Machine-learning estimates, not calculations

At the ML-predicted HSE06 level, C on the O site paired with an extra, interstitial Li atom in wurtzite ZnO in P63mc shows an energy released by the reaction C_O(+2) + Li_i(+1) → C_O–Li_i(+3) of -0.56 eV.
According to surrogate HSE06, the nearest-neighbour configuration of Fe on the Al sublattice and a single H interstitial in α-Al2O3 has a fixed-charge binding energy for Fe_Al(-1) + H_i(-1) → Fe_Al–H_i(-2) of 0.37 eV.
According to estimated HSE06, a nearest-neighbor pair of a Li interstitial and a C atom occupying a Si site in 4H-SiC in P63mc has a Fermi-level-dependent binding energy at mid-gap of 0.56 eV.
At the estimated HSE06 level, the C interstitial next to Ba on the Ga sublattice in β-Ga2O3 in C2/m shows an equilibrium binding energy at the conduction band's bottom of 0.41 eV.
At the ML-HSE06 level, B occupying one Zn site adjacent to P occupying one In site in crystalline InGaZnO4, with Ga and Zn ordered in rows shows a charge-conserving binding energy for B_Zn(+1) + P_In(0) → B_Zn–P_In(+1) of 0.42 eV.
According to ML-estimated HSE06, Nb on Zn's site next to interstitial H in zinc-blende ZnS has a binding energy for Nb_Zn(+1) + H_i(+1) → Nb_Zn–H_i(+2) of -0.29 eV.
At the estimated HSE06 level, the first-neighbour pair formed by Si substituting for Hf and a single Br atom replacing O in monoclinic HfO2 shows a complex binding energy, Br_O(+1) + Si_Hf(-2) → Br_O–Si_Hf(-1) of 1.66 eV.
At the surrogate HSE06 level, Al on Si's site next to interstitial N in α-quartz SiO2 in P3221 shows a binding energy for E_F pinned at mid-gap of 0.5 eV.
According to surrogate HSE06, Se on N's site next to interstitial F in bulk hexagonal BN has a binding energy (positive if they attract) (Se_N(+1) + F_i(-1) → Se_N–F_i(0)) of 1.83 eV.
According to ML-HSE06, the Sn_Cd-Ni_i complex in zinc-blende CdTe has a neutral binding energy of 0.34 eV.
According to ML-estimated HSE06, a nearest-neighbor pair of a Na atom at an interstitial site and a Mn interstitial in diamond-cubic Ge in Fd-3m has a binding energy for E_F pinned at the valence band's top of -0.2 eV.
At the ML-estimated HSE06 level, the B-on-C substitution adjacent to one H atom in an interstitial position in C in Fd-3m shows a binding energy associated with B_C(-1) + H_i(0) → B_C–H_i(-1) of -0.21 eV.
According to ML-HSE06, Sr occupying one Hf site adjacent to In at a site normally held by Zr in Hf0.5Zr0.5O2 in hafnia's polar orthorhombic form, with Hf and Zr in alternate (001) planes has a complex binding energy for total charge -3 of -0.25 eV.
At the ML-HSE06 level, the 1NN complex of Cr at an interstitial site with an extra O atom between lattice sites in monoclinic ZrO2 shows a binding energy (positive if they attract) (Cr_i(-1) + O_i(-2) → Cr_i–O_i(-3)) of -0.05 eV.
According to surrogate HSE06, the C_Ga-Li_i complex in wurtzite GaN in P63mc has a binding energy when E_F lies at the conduction band's bottom of 0.95 eV.
At the ML-HSE06 level, Sn on the In sublattice in the first coordination shell of As occupying one In site in zinc-blende InP in F-43m shows a binding energy (positive if they attract) (between neutral defects) of 0.14 eV.
According to surrogate HSE06, Te in place of one O atom beside Sr at a Ce site in ceria (CeO2) has a binding energy in the neutral charge state of 2.65 eV.
At the ML-predicted HSE06 level, one Be atom in place of a host Mo atom and the La_Mo substitutional defect side by side in 2H-MoS2 in P63/mmc shows a binding energy when E_F lies at the conduction band's bottom of -0.12 eV.
At the ML-predicted HSE06 level, Ni on Ga's site next to Si on As's site in cubic GaAs shows a reaction energy gain for Ni_Ga(-1) + Si_As(-1) → Ni_Ga–Si_As(-2) of -0.36 eV.
According to ML-estimated HSE06, a single Cr interstitial as a nearest neighbour of Pd on the Si sublattice in silicon has a defect-pair binding energy for Pd_Si(-1) + Cr_i(+1) → Pd_Si–Cr_i(0) of 1.36 eV.
At the ML-predicted HSE06 level, a carbon atom at an interstitial site beside a boron atom occupying a silicon site in β-Si3N4 in P63/m shows a complex binding energy for total charge -3 of -0.61 eV.
At the estimated HSE06 level, Ge on Mg's site next to I on O's site in rock-salt MgO shows a fixed-charge binding energy (q = +1) of 0.76 eV.
According to ML-HSE06, B occupying one In site immediately neighbouring the W-on-In substitution in bixbyite In2O3 has a complex binding energy with E_F at the conduction band's bottom of 0.6 eV.
At the ML-HSE06 level, one W atom in place of a host Ge atom paired with a single Zr atom replacing Ge at nearest-neighbour distance in quartz-type GeO2 shows a neutral-state association energy of 0.31 eV.
At the estimated HSE06 level, Y at a site normally held by Ti paired with substitutional P on the O site at nearest-neighbour distance in anatase TiO2 shows a binding energy (positive if they attract) (between neutral defects) of 1.92 eV.
At the surrogate DFT-HSE06 level, interstitial F next to interstitial vanadium (V, which isn't a vacancy) in HfSiO4 in I41/amd shows a binding energy E<sub>b</sub> for F<sub>i</sub><sup>-</sup> + vanadium<sub>i</sub><sup>2-</sup> → (F<sub>i</sub>-vanadium<sub>i</sub>)<sup>3-</sup> (energy released on pairing) of -0.28 eV.
At the ML-estimated HSE06 level, a nearest-neighbor pair of strontium in place of one tin atom and a Ga_Sn substitution in rutile SnO2 shows a neutral complex dissociation energy of 1.24 eV.
According to surrogate HSE06, Ca on La's site next to interstitial H in hexagonal La2O3 has a binding energy (positive if they attract) (Ca_La(-1) + H_i(+1) → Ca_La–H_i(0)) of 0.39 eV.
According to ML-estimated HSE06, a single C atom replacing O immediately neighbouring the Cl_O substitutional defect in wurtzite BeO has a binding energy of the pair in charge state +3 of -0.51 eV.
According to estimated HSE06, a nearest-neighbor pair of substitutional O on the N sublattice and La on the Al site in wurtzite AlN has a binding energy (positive if they attract) (La_Al(0) + O_N(+1) → La_Al–O_N(+1)) of 0.74 eV.
According to estimated HSE06, substitutional Ba on the Al site and Y substituting for La on neighbouring sites in rhombohedral perovskite LaAlO3 has a binding energy at E_F = mid-gap of 0.26 eV.
At the ML-estimated HSE06 level, the 1NN complex of the P-on-Si substitution with the I-on-O substitution in orthorhombic Si2N2O shows a pair binding energy at total charge +2 of -0.6 eV.